Properties predicted by machine learning for possibly hypothetical materials (not first-principles results).

monoclinic Y6Al3P11Ru2O44 (Pm) / ML-hybrid DFT (HSE06) / predicted band gap Eg: 2.66 eV
stack with a mixed oxide of phosphorus (75%) and silver (25%) between amorphous SiO2 and amorphous HfO2 / ML-DFT (r2SCAN) (remark: a learned potential made the glass; this method failed a lab check; the HfO2 is largely crystalline) / change in threshold voltage: -0.787 V